Estimated by a model fitted to DFT

GdTaO₄(010)/MgAl₂Se₄(0001) by ML-predicted r2SCAN+rVV10 -> work of separation 0.3 J/m²